Crystal  Symmetry  Case  Method  Remark  Result
Mg5Pt4Sn  P4/mmm  -  ML-r²SCAN  -  resistivity ρ at 300 K 8.2 μΩ·cm
amorphous (MgO)₀.₆₀₅(SiO₂)₀.₃₆₉(B₂O₃)₀.₀₂₆  -  -  ML-r²SCAN+rVV10  a learned potential made the glass  gravimetric density 2.81 g cm⁻³
In₂AlS₆  Cm  (010) surface, from the bulk band edges  ML-HSE06  -  ionisation energy 6.36 eV
Pt4Rh4PdSb3  P-43m  -  ML-r²SCAN  -  bulk elastic modulus 199 GPa
Sc3Zr4In  Amm2  -  ML-r²SCAN  -  ħω_p 2.30 eV
Al₀.₈₇₅Ga₀.₁₂₅Sb–In₀.₇₅Ga₀.₂₅As heterointerface, (110) orientation, at the in-plane lattice constant of InP  -  -  ML-HSE06 with spin–orbit coupling  this method failed a lab check  ΔE_v (Al₀.₈₇₅Ga₀.₁₂₅Sb relative to In₀.₇₅Ga₀.₂₅As) 0.47 eV
Fe₉Ga₂Ac₆Si₁₈  P-1  (001) surface  ML-r²SCAN  -  work function Φ 3.68 eV
TmAgS2  Pnma  -  ML-r²SCAN  -  electron effective mass 0.76 m_e
Li4Mg2SiTe2  P-3m1  F on Te's site  ML-DD-RSH-CAM  further charges may be stable  (0/−) thermodynamic transition level above the valence band edge 1.60 eV
Ga₃CaON₃  P1  nitrogen-site vacancy (V_N)  ML-DD-RSH-CAM  further charges may be stable  (+/0) thermodynamic transition level above the valence band edge 3.33 eV
Cs₂Te  Pnma  -  ML-r²SCAN+rVV10  without LO-TO splitting  highest phonon wavenumber at q = 0 (without LO–TO splitting) 107 cm⁻¹
Ba₀.₅Pb₀.₅Hf₀.₇₅Ge₀.₂₅O₃–SrZr₀.₅Sn₀.₅O₃ heterointerface, (001) orientation, at the in-plane lattice constant of SrTiO₃  -  -  an ML model of a dielectric-dependent hybrid with spin–orbit coupling  this method failed a lab check  ΔE_c (SrZr₀.₅Sn₀.₅O₃ relative to Ba₀.₅Pb₀.₅Hf₀.₇₅Ge₀.₂₅O₃) 1.68 eV